Please note that all values here are machine-learned estimates of the indicated method's results, not actual calculations or measurements. Some random noise has been added.

Estimated interface segregation energy (lowest-energy interface site minus semiconductor bulk site) for interstitial N where VCoSi meets Si(111) (remark: an idealized interface) (ML-predicted r2SCAN): -1.3 eV.
Note on the S interstitial and an interstitial Nb atom side by side in GaSb (F-43m): neutral complex binding energy with ML-predicted HSE06 is 0.85 eV.
The work of separation (relaxed separated slabs minus the joined interface, per unit area, with the impurity on its preferred side) obtained with ML-predicted r2SCAN for a layer of Be(0001) on a substrate of rutile-type MgF2(101) with 4.9e14 H atoms per square centimetre sandwiched between them (remark: not checked against measurements) is about 0.06 J/m².
The entry for the Sn-on-In substitution and one Cl atom in an interstitial position on neighbouring sites in InGaAs2 records the ML-predicted HSE06 pairing energy (isolated neutral defects minus neutral pair, positive if bound) as 0.1 eV.
When the V_Ge defect with the Te-on-O substitution as its nearest neighbour in quartz-type GeO2 is treated with ML-predicted HSE06, the defect binding energy (pair and separate parts all uncharged, positive means bound) is 7.7 eV.
If ML-predicted r2SCAN+rVV10 is used for the Pb(111)/Si-ended caesium chloride-type RuSi(111) stack with S at 10.7 atoms per nm² between the layers (remark: this method has passed no lab check, and failed one on pairs that react), the resulting film-substrate work of separation (including relaxation, with the impurity remaining on the surface where it is more stable) is 1.04 J/m2.
The ML-predicted HSE06 prediction for the neutral-pair binding energy of a defect pair in SiGe, ordered as zinc blende (the real alloy is random) with the La-on-Si substitution next to the Zr_Si substitutional defect is 1.7 eV.
The value we adopt for the ML-predicted r2SCAN interfacial work of separation of Ag(001) deposited over 8.2e14 S atoms per square centimetre on Mo2C(111) (ζ-Fe2N structure) (remark: not checked against measurements) is about 0.6 J/m².
As for the W(110)-on-TaN-ended ε-Fe2N-type Ta2N(10-11) interface carrying C impurities at 4.2e14 cm⁻² (remark: not checked against measurements), the work of separation after relaxation with ML-predicted r2SCAN comes out at 3.10 J/m2.
ML-predicted r2SCAN best-site segregation energy for the Ti interstitial sitting between the Ir film and the Si(111) surface (remark: an idealized interface): about -1.8 eV.
As for the interface between Ba(110) and β-NaFeO2-type MgSiN2(100) containing 1.4e15 P atoms per square centimetre (remark: not checked against measurements), the interfacial work of separation (both surfaces relaxed, impurity retained by the one that binds it more strongly) with ML-predicted r2SCAN comes out at 1.0 J/m2.
The entry for HfSi(111) (FeB structure) covered first with Cl at 1/3 monolayer coverage and then with TiN(001) (remark: not checked against measurements) records the ML-predicted r2SCAN impurity-modified work of separation as 0.4 J/m².
The predicted pair dissociation energy (energy needed to split the neutral pair into isolated neutral defects) for an interstitial Mo atom as a nearest neighbour of a single Al interstitial in bulk hexagonal BN, using ML-predicted HSE06, is 2.8 eV.
We report the ML-predicted HSE06 binding energy for the O-on-Sb substitution adjacent to one Ta atom in an interstitial position in GaSb (F-43m) (remark: all defects neutral) as 2.2 eV.
The ML-predicted HSE06 data give the defect-pair binding energy for one Re atom in place of a host Si atom adjacent to interstitial Ru in SiGe (remark: all defects neutral) as about 1.9 eV.
System: the complex formed when an interstitial N atom joins a vacancy with four In on neighbouring lattice sites in Ge (Fd-3m) (remark: all defects neutral); functional: ML-predicted HSE06; incremental interstitial binding energy: 3.4 eV.
Turning to the Cr_W substitutional defect and the W monovacancy in adjacent positions in the monolayer WS2 lattice, the ML-predicted HSE06 pair binding energy (energy of the isolated neutral defects minus that of the neutral pair) amounts to 0.17 eV.
